Machine-learning estimates, not calculations

Q: What does surrogate r2SCAN+rVV10 give for a Hf(0001) coating on Ti-terminated 312 MAX-structured Ti3AlC2(0001) (remark: this method has passed no lab check, and failed one on pairs that react)?
A: The reversible work per unit area to separate the interface into two free surfaces is 4.07 J m⁻².

Task: estimate the surrogate r2SCAN+rVV10 result for B2 TbMg(100)/cubic YN(100) (remark: this method failed a lab check: work of separation).
Answer: work per unit area to separate the interface into two free surfaces 1.72 J m⁻²

Q: What does surrogate r2SCAN+rVV10 give for cubic Ge(111)/antifluorite Mg2Si(111)?
A: The work per unit area to separate the interface into two free surfaces is 1.27 J m⁻².

Q: What does surrogate r2SCAN+rVV10 give for hexagonal La(0001)/cubic ZrRu(100)?
A: The work per unit area to separate the interface into two free surfaces is 4.09 J m⁻².

Q: What does surrogate r2SCAN+rVV10 give for D022 NbGa3(001)/monoclinic TiO(201)?
A: The work per unit area to separate the interface into two free surfaces is 2.27 J m⁻².

Task: estimate the surrogate r2SCAN+rVV10 result for trigonal HfTe2(0001)/trigonal Co2AlSi2(0001).
Answer: work per unit area to separate the interface into two free surfaces 0.48 J m⁻²

Task: estimate the surrogate r2SCAN+rVV10 result for cubic MgAu(111)/fcc Cu(100).
Answer: work per unit area to separate the interface into two free surfaces 2.45 J m⁻²

Task: estimate the surrogate r2SCAN+rVV10 result for hexagonal NbSe2(0001)/cubic LaNi2(110).
Answer: work per unit area to separate the interface into two free surfaces 2.08 J m⁻²

Q: What does surrogate r2SCAN+rVV10 give for C2/m CoGe(110) on Pmn21 WTe2(001)?
A: The work per unit area to separate the interface into two free surfaces is 1.16 J m⁻².

Task: estimate the surrogate r2SCAN+rVV10 result for bcc Cr(100)/cubic BaMoO3(100).
Answer: work per unit area to separate the interface into two free surfaces 4.03 J m⁻²

Q: What does surrogate r2SCAN+rVV10 give for P63/mcm Y5Si3(0001) on R-3m KTbS2(0001) (remark: this method failed a lab check: work of separation)?
A: The work per unit area to separate the interface into two free surfaces is 0.92 J m⁻².

Q: What does surrogate r2SCAN+rVV10 give for cubic Rb2PtCl6(111)/rhombohedral RbSmS2(0001)?
A: The work per unit area to separate the interface into two free surfaces is 0.31 J m⁻².

Q: What does surrogate r2SCAN+rVV10 give for bcc Ta(110)/rhombohedral Ga3PO7(11-20) (remark: this method failed a lab check: work of separation)?
A: The work per unit area to separate the interface into two free surfaces is 3.28 J m⁻².

Task: estimate the surrogate r2SCAN+rVV10 result for P63/mmc La(0001) on R-3m NaRhO2(0001) (remark: this method failed a lab check: work of separation).
Answer: work per unit area to separate the interface into two free surfaces 1.53 J m⁻²

Task: estimate the surrogate r2SCAN+rVV10 result for tetragonal WSi2(110)/antifluorite Ir2P(100).
Answer: work per unit area to separate the interface into two free surfaces 5.24 J m⁻²

Task: estimate the surrogate r2SCAN+rVV10 result for orthorhombic Bi2GeO5(100)/kesterite Cu2ZnSnS4(001).
Answer: work per unit area to separate the interface into two free surfaces 0.86 J m⁻²